Values estimated by a neural network for materials that may not exist (not first-principles results).

an ML model of the study of adsorption in HSE06 (starting from r2SCAN's structures) run on (100)-oriented In₃Ge₂N₂ surface (P2₁/m, no. 11) finished: E_ads(S) from HSE06 = -0.44 eV
ML-RPBE run on (111)-oriented YbNp(PO₄)₂ surface (C2, no. 5) finished: ΔE_H (RPBE) = -0.53 eV
ML-RPBE run on (010)-oriented SrRePO₅ surface (P2/c, no. 13) finished: ΔE_O (RPBE) = 0.87 eV
ML-RPBE run on (100)-oriented ZrTi₂Sn surface (Cmmm, no. 65) finished: ΔE_H (RPBE) = -1.07 eV